These calculated values have been blurred a little, so none is exact

Q: What does approximate HSE06 give for one Mg atom in place of a host Al atom adjacent to a vacancy on the Al sublattice in sapphire (Al2O3) (remark: Mg_Al–v_Al can rearrange into a lower defect; v_Al can rearrange into a lower defect)?
A: The binding energy (positive if they attract) (Mg_Al(-1) + v_Al(-1) → Mg_Al–v_Al(-2)) is -0.35 eV.

Task: estimate the approximate HSE06 result for N on C's site next to interstitial H in 4H-SiC.
Answer: binding energy for E_F pinned at mid-gap 0.49 eV

Q: What does approximate HSE06 give for a nearest-neighbor pair of F substituting for O and Ba in place of one Hf atom in monoclinic HfO2?
A: The pair binding energy at total charge -3 is 0.66 eV.